This document contains no calculations or measurements, only machine-learned estimates of what each named method would give. Some random noise has been added.

The entry for interstitial Li trapped by a vacant site bordered by four N in substitutional positions in diamond cubic elemental silicon (Fd-3m) (remark: all defects neutral) records the ML-estimated HSE06 hybrid DFT interstitial-to-cluster binding energy as 1.55 eV.
We report the ML-estimated HSE06 hybrid DFT cumulative binding energy for a dopant-vacancy complex of composition Zn2V in Ge (remark: all defects neutral) as 2.1 eV.
The incremental binding energy (separate cluster and interstitial minus the combined complex, all neutral) for a vacant site bordered by two Zn in substitutional positions in Si with an interstitial W atom attached, according to ML-estimated HSE06 hybrid DFT, is about 2.68 eV.
Note on Ru on Al's site next to interstitial O in α-Al2O3 (R-3c): binding energy (positive if they attract) (between neutral defects) with ML-estimated HSE06 hybrid DFT is about 0.48 eV.
In ML-estimated r2SCAN+rVV10, the relaxed separation work associated with an overlayer of Ag(111) on Hf-terminated HfB₂(0001) with 3/4 ML of F at the buried interface (remark: this method has passed no lab check, and failed one on pairs that react) is 0.40 J m⁻².
Going by ML-estimated HSE06 hybrid DFT, the pair binding energy (isolated defects minus complex) for neutral defects for the complex formed by a cadmium dopant on a germanium site and a chromium interstitial defect in zinc-blende GeSi (modeled as an ordered alloy) should be 1.9 eV.
Method: ML-estimated r2SCAN meta-GGA; property: dopant segregation energy; structure: Sb substituting for Si at the plane of contact between Sb and SiGe(001) (remark: an idealized interface); value: about -0.58 eV.
ML-estimated HSE06 hybrid DFT binding energy for neutral defects (isolated defects minus complex) for the sulfur-ruthenium pair (S_i–Ru_i) in Si: 0.8 eV.
The entry for a single Al atom replacing Si at an interface site in the Zr₅Ge₃/Si(001) stack (remark: an idealized interface) records the ML-estimated r2SCAN meta-GGA segregation energy as -2.1 eV.
The total binding energy (neutral cluster relative to all its separate neutral parts, positive if bound) that ML-estimated HSE06 hybrid DFT assigns to a monovacancy with one P and two In substituted in its first shell in diamond cubic silicon is 5.5 eV.
With exchange and correlation described by ML-estimated HSE06 hybrid DFT, the pairing energy for neutral defects (> 0 is attractive) for a C(Ga)-Fe(Ga) pair in zinc-blende GaSb is 0.62 eV.
Question: For a substitutional Sn atom placed at the Re₂P-on-Si(001) interface (remark: an idealized interface), what is the best-site segregation energy in ML-estimated r2SCAN meta-GGA? Answer: -0.5 eV.
The ML-estimated HSE06 hybrid DFT result for the association energy for neutral pair from neutral constituents (energy released on pairing) of a N_Ge-S_Si pair in zinc-blende Si0.5Ge0.5 (F-43m, cubic, ordered arrangement of the alloy atoms) is about 2.8 eV.
The bulk-to-interface segregation energy obtained with ML-estimated r2SCAN meta-GGA for the Pt interstitial at the interface that Si(001) forms with Sn (remark: an idealized interface) is -2.20 eV.
When ZrC(001) covered first with 10.9 atoms of Cl per square nanometre and then with In(101) (remark: not checked against measurements) is treated with ML-estimated r2SCAN meta-GGA, the interfacial work of separation (both surfaces relaxed, impurity retained by the one that binds it more strongly) is 0.31 J m⁻².
System: the Ta(110)/tetragonal zirconia-structured HfO₂(001) interface with 2.6 N atoms per square nanometre (remark: not checked against measurements); functional: ML-estimated r2SCAN meta-GGA; relaxed adhesion energy (work per area to split the interface, minimized over which surface keeps the impurity): 1.8 J m⁻².
For a system consisting of a substitutional C atom at the Si(110) face beneath a layer of HfGa₃ (relaxed from COD 1522705) (remark: an idealized interface), the ML-estimated r2SCAN meta-GGA interfacial segregation energy is about -0.7 eV.
Checked the ML-estimated HSE06 hybrid DFT binding energy (positive if they attract) (between neutral defects) for a pair made of a substitutional Ta atom and an Au interstitial defect in silicon-I and got 3.4 eV.
